Within ML-r²SCAN, the (100) surface plane of tetragonal Cs2PtH4 (P42/mnm) is found to have an ionization potential of 4.35 eV.
The (100) surface plane of alpha-LiErO2 was studied in ML-r²SCAN (remark: 4f levels left out), where its ionization potential equals 4.58 eV.
The (001) surface of YAlSe3 (Pbcn) was studied in ML-r²SCAN, where its ionization potential equals 6.43 eV.
Within ML-r²SCAN, the (10-1) surface plane of monoclinic C10H22MgO2 (C2/c) is found to have an ionization potential of 4.45 eV.
Within ML-r²SCAN+rVV10, the (111) surface of LiIn3As2S2 (P-4m2) is found to have an ionization potential of 5.36 eV.
The (0001) surface plane of rhombohedral Si3PoO8 (R-3m) was studied in ML-r²SCAN, where its ionization potential equals 5.14 eV.
Within ML-r²SCAN, the (010) surface plane of orthorhombic Rb4Sr2Zn2Sb3P (Pmc21) is found to have an ionization potential of 1.60 eV.
Within ML-r²SCAN+D4, the (01-1) surface plane of triclinic La4SbO4Cl (P-1) is found to have an ionization potential of 3.14 eV.
The (011) surface plane of orthorhombic SiGe3Pb24O32 (Pmm2) was studied in ML-r²SCAN, where its ionization potential equals 5.04 eV.
Within ML-r²SCAN, the (100) surface of Zn2MnO4 (P4122) is found to have an ionization potential of 5.81 eV.
Within ML-r²SCAN, the (001) surface plane of orthorhombic CdLa2O4 (Pnma) is found to have an ionization potential of 5.43 eV.
The (101) surface plane of tetragonal Mg16Ge7BiS32 (I-4) was studied in ML-r²SCAN, where its ionization potential equals 5.68 eV.